Estimates, from a fitted model

# ML-estimated mean atomic volume [Å³ per atom]; ML-estimated bulk modulus [GPa]
PdMn$_9$: 13.56 100
MnLi$_2$Ge$_3$Se$_8$: 24.8 31
PtHo$_4$Cs$_8$Br$_{24}$: 35.7 13
LiMg$_3$H$_3$Si$_3$F$_3$: 13.14 48
PHfSi2O7 (space group P-1): 13.48 110
MnC4S4F: 19.72 14
YbK$_3$F$_6$: 18.36 38
Pd$_3$Zn$_2$Ca$_4$P$_5$: 19.23 77